{"formula": "a-Ge17Te59Ti24", "xc": "ML-r²SCAN+rVV10", "remark": "a learned potential made the glass", "density (d) [g/cm^3]": 5.24}
{"formula": "In3AsPAuS2", "sg": "P-4m2", "xc": "ML-r2SCAN", "κL (avg., isotopically pure, 300 K, r2SCAN-BTE) [W m⁻¹ K⁻¹]": 1.07}
{"formula": "AcMgPtO6", "sg": "P312", "xc": "ML-HSE06", "estimated band gap Eg [eV]": 0.35}
{"formula": "a-Si0.69B0.25Zr0.06OxNy (N/(N+O) = 0.47)", "xc": "ML-r²SCAN+rVV10", "remark": "a learned potential made the glass", "formation energy per atom (E_form) [eV per atom]": -1.94}
{"formula": "amorphous ZrO2 with an Os3Sr overlayer, with 7 O/nm² at the interface", "xc": "ML-r2SCAN", "remark": "a learned potential made the glass; this method failed a lab check", "Φm,eff [eV]": 3.74}
{"formula": "a-W0.8Ba0.2OxNy (N/(N+O) = 0.2)", "xc": "ML-r²SCAN with HSE06's shift", "remark": "a learned potential made the glass; this method failed a lab check", "estimated Tauc optical gap [eV]": 3.59}
{"formula": "Pd23C6", "sg": "C2, no. 5", "xc": "ML-r2SCAN", "bulk modulus B0 [GPa]": 181}
{"formula": "SrCaCuH6", "sg": "P2_12_12, no. 18", "case": "at 300 K", "xc": "ML-r2SCAN", "lattice thermal conductivity without isotope scattering [W m⁻¹ K⁻¹]": 3.23}
{"formula": "SiO2/HfO2 (amorphous, oxide dipole layer with Sr/P = 75/25)", "xc": "ML-r2SCAN", "remark": "a learned potential made the glass; this method failed a lab check; the HfO2 is largely crystalline", "ΔVth [V]": -0.944}
{"formula": "BiTmS3", "sg": "Pnma", "case": "(210) surface, from the bulk band edges", "xc": "ML-HSE06", "remark": "4f levels left out", "IP [eV]": 6.27}
{"formula": "CrTaMoO6", "sg": "C2/c, no. 15", "xc": "ML-r²SCAN+U", "electron effective mass m* [m_0]": 2.00}
{"formula": "VNi12", "sg": "Fm-3m, no. 225", "xc": "ML-PBEsol", "estimated band gap Eg [eV]": 0.00}